Surrogate-model predictions

We ran ML-estimated HSE06 on a nearest-neighbor pair of a Na atom occupying a Sr site and Cl replacing an O atom in tetragonal SrTiO3 and found that its equilibrium binding energy at mid-gap is 0.13 eV.
When one Be atom in place of a host Al atom next to substitutional W on the La site in rhombohedral LaAlO3 (R-3c) is calculated with ML-estimated HSE06, the charge-conserving binding energy for Be_Al(0) + W_La(+3) → Be_Al–W_La(+3) is 0.4 eV.
When the 1NN complex of the Zr_Zn substitutional defect with O substituting for Zn in InGaZnO4 (P2/m) (an ordered alloy) is calculated with surrogate HSE06, the energy lowering upon pairing, O_Zn(-2) + Zr_Zn(+2) → O_Zn–Zr_Zn(0) is 2.12 eV.
When the first-neighbour pair formed by the V_Al defect and a single Na atom replacing Al in wurtzite AlN is calculated with ML-estimated HSE06, the binding energy (positive if they attract) (Na_Al(0) + v_Al(+1) → Na_Al–v_Al(+1)) is 2.23 eV.
When the Mn_i defect with the Se_O substitutional defect as its nearest neighbour in rutile SnO2 is calculated with estimated HSE06, the defect-pair binding energy for Se_O(0) + Mn_i(+3) → Se_O–Mn_i(+3) is 0.34 eV.
We ran ML-predicted HSE06 on a hafnium vacancy paired with an extra, interstitial copper atom in monoclinic HfO2 (P21/c) and found that its binding energy for v_Hf(-4) + Cu_i(+1) → v_Hf–Cu_i(-3) is 3.21 eV.
When Y on Ga's site next to a vacancy of N in wurtzite GaN is calculated with estimated HSE06, the binding energy (positive if they attract) (Fermi level at the conduction band's bottom) is 0.94 eV.
We ran ML-estimated HSE06 on Sc on Mo's site next to Se on S's site in 2H-MoS2 (P63/mmc) and found that its complex binding energy for total charge -2 is -0.02 eV.
When a complex of K in place of one Y atom and a N_O substitution in cubic Y2O3 is calculated with ML-predicted HSE06, the energy lowering upon pairing, K_Y(-2) + N_O(0) → K_Y–N_O(-2) is 0.25 eV.
When Ti in place of one Ga atom beside a Cd_Ga substitution in beta-Ga2O3 is calculated with ML-estimated HSE06, the complex binding energy, Cd_Ga(0) + Ti_Ga(+1) → Cd_Ga–Ti_Ga(+1) is 0.27 eV.
When the Zn-on-Si substitution adjacent to interstitial Ni in 3C-SiC is calculated with ML-estimated HSE06, the binding energy when E_F lies at mid-gap is 1.73 eV.
We ran estimated HSE06 on the first-neighbour pair formed by interstitial Be and Sb occupying one Mg site in periclase (MgO) and found that its pair binding energy at total charge +3 is -0.61 eV.